Estimates, from a fitted model

For each compound: ML-estimated fundamental gap [eV]; ML-estimated formation enthalpy [eV/atom]; ML-estimated atomic volume [Å³]; ML-estimated compression modulus [GPa]
BaLiPrP2 is 1.05 -1.33 25.4 53
LiYSnO4 is 4.82 -2.77 12.24 119
AgAl0.1Ga0.9O2 (Pna21) is 2.28 -1.47 13.36 104
Sn0.9Ta0.1O2 is 4.08 -2.10 11.85 209
Rb5Li6(CoO2)11 (C2) is 1.31 -1.60 12.90 71
Ag3SeBrO4 (P4/nmm) is 2.30 -0.53 16.63 47.8
Fe0.74Sb1.26O4 is 1.34 -1.64 11.32 181
Al0.05Ga0.95N is 3.43 -0.77 11.47 201
Ba4Ti1.98Pt1.02O10 is 2.37 -2.90 14.87 100
Lu2V3CoF10 is 2.95 -3.26 13.39 88
BaGeN2 is 3.27 -0.75 16.29 102
Ca2NCl0.06I0.94 is 2.86 -1.44 22.7 57
Ga0.87Sb1.13Te0.15 is 0.61 -0.22 28.9 53
Pd(BrO3)2 is 1.83 -0.12 15.00 19.6
SiNF is 6.93 -2.20 11.81 69
BeCdSn2As4 is 0.76 -0.17 24.6 65